A fitted model's guesses for real and hypothetical materials (not calculations).

Calculations on Im-3m Fe(110) on P-4m2 Si3Ge(112) [diamond structure (110)] with ML-r²SCAN+rVV10 with HSE06 band edges (remark: this method failed a lab check) yield a φBn of 0.36 eV.
With ML-RPBE, we obtain for stannite-type Cu2MgSnSe4(0 0 1) surface a RPBE Ead(COOH) of 0.63 eV.
With ML-DFT (r2SCAN), we obtain for Ti3W2Au3 in P3m1, no. 156 a resistivity ρ at 300 K of 37.6 μΩ·cm.
Calculations on an YH2 contact on AlGaN2(000-1) with ML-r²SCAN with HSE06 band edges (remark: this method failed a lab check) yield a φBn of 1.57 eV.
Calculations on Li2ErNiSnAu3 in R3m with ML-DFT (r2SCAN) yield a bulk modulus B0 of 93 GPa.
Calculations on Hf and Ni on each other's sites in HfNiTe5 in Cmcm (charge: 0) with ML-r²SCAN+rVV10 yield an energy required to interchange two atoms on nearby lattice sites of 1.92 eV.
With ML-r²SCANh, we obtain for ordered Mg0.75Zn0.25Te in Pmn21, no. 31 an εs of 7.8.
Calculations on Ni(111) on B-ended TiB2(0001) (aluminium diboride structure) with ML-r²SCAN+rVV10 (remark: this method failed a lab check) yield a work of separation of 5.13 J m⁻².